{"compound": "CsNaCdCl₄", "space_group": "P2₁/m", "method": "ML-r2SCAN+rVV10", "effective mass of holes [mₑ]": 1.9}
{"compound": "Dy(OH)3", "space_group": "P63/m", "method": "ML-r²SCAN", "effective mass of holes [mₑ]": 1.2}
{"compound": "C11H9N5O", "space_group": "P21", "method": "ML-r2SCAN+rVV10", "effective mass of holes [mₑ]": 8}
{"compound": "MgHg₂F₆", "space_group": "P1̄", "method": "ML-r²SCAN", "effective mass of holes [mₑ]": 6}
{"compound": "P₂TeSe₂", "space_group": "C2/m", "method": "ML-r²SCAN", "effective mass of holes [mₑ]": 0.6}
{"compound": "ScLa₂VO₆", "space_group": "P1̄", "method": "ML-r2SCAN+U", "effective mass of holes [mₑ]": 13}
{"compound": "Sr₄LiHfCrSe₇", "space_group": "Ia3̄", "method": "ML-HSE06 + spin-orbit coupling", "effective mass of holes [mₑ]": 1.0}
{"compound": "Na₁₂TiV₃InF₂₂", "space_group": "P1", "method": "ML-r2SCAN+U+rVV10", "effective mass of holes [mₑ]": 36}
{"compound": "Tc₂O₅F₄", "space_group": "P2₁/c", "method": "ML-r2SCAN+rVV10", "effective mass of holes [mₑ]": 15}
{"compound": "Cu2In2O5", "space_group": "P2/c", "method": "ML-r²SCAN", "effective mass of holes [mₑ]": 6}
{"compound": "C₆H₉ClCuN₂O₄", "space_group": "P1̄", "method": "ML-r2SCAN+rVV10", "effective mass of holes [mₑ]": 16}
{"compound": "Ge₂₄H₂₂Br₂N₄O₆", "space_group": "Fm3̄m", "method": "ML-r2SCAN+rVV10", "effective mass of holes [mₑ]": 1.8}
{"compound": "Ag₂B₂OS₃", "space_group": "C2", "method": "ML-r²SCAN", "effective mass of holes [mₑ]": 1.0}
{"compound": "RbNa₂Pb₂F₇", "space_group": "I4/mmm", "method": "ML-r2SCAN+U", "effective mass of holes [mₑ]": 1.1}
{"compound": "Al₂TiMnO₆", "space_group": "C2/m", "method": "ML-r2SCAN+U", "effective mass of holes [mₑ]": 9}
{"compound": "C₆H₄CuPO₂", "space_group": "Fdd2", "method": "ML-r2SCAN+rVV10", "effective mass of holes [mₑ]": 5}
{"compound": "Sr2H2ICl", "space_group": "P4mm", "method": "ML-r2SCAN+rVV10", "effective mass of holes [mₑ]": 1.3}
{"compound": "SbNF₁₀", "space_group": "P4/n", "method": "ML-r2SCAN+rVV10", "effective mass of holes [mₑ]": 25}
{"compound": "Ni₃HfO₅", "space_group": "Cm", "method": "ML-r²SCAN", "effective mass of holes [mₑ]": 2.9}
{"compound": "Li₆MgTe₄", "space_group": "Fd3̄m", "method": "ML-r2SCAN+rVV10", "effective mass of holes [mₑ]": 1.0}
{"compound": "C₁₇H₁₅N₃OS", "space_group": "P1̄", "method": "ML-r2SCAN+rVV10", "effective mass of holes [mₑ]": 10}
{"compound": "Cu₁₂Mo₃O₁₆(TeO₄)₅", "space_group": "Pm", "method": "ML-r²SCAN", "effective mass of holes [mₑ]": 8}
{"compound": "Cs₆H₃I₂Cl", "space_group": "C2", "method": "ML-r2SCAN+rVV10", "effective mass of holes [mₑ]": 11}
{"compound": "NiAlO(PO₄)", "space_group": "C2/c", "method": "ML-r2SCAN+U", "effective mass of holes [mₑ]": 4}